Estimates, from a fitted model

Na$_{4}$Cd$_{2}$Ge$_{3}$O$_{10}$ (space group C2/c) displays an ML-estimated static dielectric constant of 8.9.

Na$_{2}$SrNi$_{4}$O$_{12}$ displays an ML-estimated static dielectric constant of 4.18.